Machine-learning estimates for real and hypothetical materials (not calculations).

compound  symmetry  system  theory  remark  ionization energy [eV]
Ga3DyC3  Pnma  (100) slab  ML-r²SCAN+rVV10  4f levels left out  4.05
Zr4In2BiSbPt4  I-42d  (101) slab  ML-r2SCAN  -  4.10
MgTe  P63/mmc  (11-28) surface  ML-r²SCAN+rVV10  -  5.25
Al2SrSb2O7  R32  (0001) slab  ML-r2SCAN  -  5.04
CaCs2F4  I4/mmm  (101) slab  ML-r²SCAN+rVV10  -  6.31
cubic Ca2Ge  -  (311) slab  ML-r2SCAN  -  2.97
Ta29BiN50  Amm2  (111) slab  ML-r2SCAN  -  5.39
ThV2O7  Pmmn  (100) surface  ML-r²SCAN+U+rVV10  -  8.22
MgZrO3  R3c  (11-20) surface  ML-r²SCAN+rVV10  -  6.78
PdAg2O3  C2/m  (201) slab  ML-r2SCAN  -  5.35
Mg2Cr2S5  P2/m  (100) surface  ML-r2SCAN  -  5.73
Ba2YInTe5  Cmc21  (010) surface  ML-r²SCAN+rVV10  -  5.14
Mg5CaSb4  P-3m1  (0001) slab  ML-r²SCAN+rVV10  -  4.07
W2YCsO8  P-3m1  (10-11) slab  ML-r2SCAN  -  7.16
Sc2GeTe4  C2/m  (100) surface  ML-r²SCAN+rVV10  -  5.00
K4CuSi2O7  P-1  (010) surface  ML-r2SCAN  -  3.32
ZrGa2SrN4  I-42m  (102) slab  ML-r2SCAN  -  3.68
CaSnSe3  P21/c  (011) surface  ML-r2SCAN  -  5.76
Ge2SeS  R3m  (11-20) surface  ML-r2SCAN  -  4.98
AlInHgGeAs4  Pc  (010) slab  ML-r2SCAN  -  5.19
NaK3Si4  P21/c  (100) slab  ML-r2SCAN  -  2.52
GeO2  C2/c  (100) slab  ML-r2SCAN  -  8.39
Bi2O2IBr  P4mm  (210) surface  ML-r2SCAN  -  6.23
Rb3CaBi3Te7  R3m  (10-14) surface  ML-r²SCAN+rVV10  -  4.59